Every entry in this file is a machine-learned estimate of what the listed functional would return, not a calculated or measured result. Some random noise has been added.

ML-predicted HSE06 | SiGe, ordered as zinc blende (the real alloy is random) with an interstitial Hf atom sitting right next to Nb at a site normally held by Ge (remark: all defects neutral) | defect-defect binding energy | 1.94 eV
If ML-predicted HSE06 is used for As on the Mo sublattice immediately neighbouring one Re atom in place of a host Te atom in monolayer MoTe2, the resulting pair binding strength (energy by which the neutral pair lies below its separate neutral constituents) is 2.1 eV.
We report the ML-predicted HSE06 defect-defect binding energy for substitutional vanadium and a single Pd interstitial side by side in Si (Fd-3m) (remark: all defects neutral) as 1.64 eV.
The table lists the ML-predicted r2SCAN+rVV10 relaxed separation work (lower of the values for leaving the impurity on the film or on the substrate) for the La(111)-on-Ti2N(101) (anti-rutile structure) interface carrying a sheet density of 5.3e14 F atoms per cm² (remark: this method has passed no lab check, and failed one on pairs that react) as 1.9 J/m2.
The ML-predicted r2SCAN number for the work of adhesion (energy per area to part the interface into relaxed surfaces, leaving the impurity where the energy is lower) of the Bi(0001)-on-fluorite-type ThO2(111) interface carrying an amount of B equivalent to 2.00 ML (remark: not checked against measurements) is 0.54 J/m².
For reference, the ML-predicted r2SCAN+rVV10 work of separation (relaxed separated slabs minus the joined interface, per unit area, with the impurity on its preferred side) for Al(001) on molybdenum disilicide-type MoSi2(001) with 2.2 atoms/nm² of F between them (remark: this method has passed no lab check, and failed one on pairs that react) is about 2.0 J/m².
As for SiGe containing a single Ru atom replacing Ge and interstitial Ni as nearest neighbours, the neutral-pair binding energy (positive when the pair is more stable than its separate neutral parts) with ML-predicted HSE06 comes out at about 1.2 eV.
Q: What is the ML-predicted HSE06 neutral binding energy (referenced to the two isolated neutral defects, positive if pairing is favoured) for a complex of the As-on-Si substitution and Cr substituting for Si at nearest-neighbour separation in SiGe (F-43m)? A: 1.25 eV.
[ML-predicted HSE06] The association energy (energy released on pairing, with all species neutral) for GaP containing an interstitial Zn atom and interstitial Mn as nearest neighbours is 1.4 eV.
The ML-predicted HSE06 number for the total cluster binding energy of the vacancy-dopant cluster Bi3NV in silicon (remark: all defects neutral) is about 7.8 eV.
The value we adopt for the ML-predicted r2SCAN relaxed separation work (lower of the values for leaving the impurity on the film or on the substrate) of the Sn(100)/CoSi(110) (FeSi structure) interface after the addition of Mg impurities at 8.6e14 cm⁻² (remark: not checked against measurements) is about 1.2 J/m2.
For reference, the ML-predicted r2SCAN best-site segregation energy (interface minus semiconductor interior) for S on the Si sublattice at the interface of Si(111) with an overlayer of WB2 (remark: an idealized interface) is -2.2 eV.
Within ML-predicted r2SCAN, the interfacial segregation energy for one Co atom in an interstitial position at the W/Si(110) interface (remark: an idealized interface) comes to -1.98 eV.
For the relaxed adhesion energy (work per area to split the interface, minimized over which surface keeps the impurity) for a film of AgMg(110) on TiSi-ended Ti5Si3(10-11) (Mn5Si3 structure) with 9.0e14 atoms/cm² of B at the interface (remark: not checked against measurements), the ML-predicted r2SCAN value is about 1.9 J/m².
Based on ML-predicted HSE06, the defect-pair binding energy for the Be_Ge substitutional defect and one Au atom in an interstitial position in adjacent positions in the germanium lattice (remark: all defects neutral) is estimated at about 1.3 eV.
The ML-predicted HSE06 data give the pair binding energy for the first-neighbour pair formed by one Al atom in an interstitial position and the Mg_Ga substitutional defect in β-Ga2O3 (remark: all defects neutral) as about 4.8 eV.
For reference, the ML-predicted r2SCAN bulk-to-interface segregation energy for the Nb interstitial sitting between the PdGa film and the Si(111) surface (remark: an idealized interface) is -1.5 eV.
For a single H interstitial and an interstitial Ru atom in adjacent positions in the Ge lattice (remark: all defects neutral), the pairwise binding energy at the ML-predicted HSE06 level of theory is 2.0 eV.
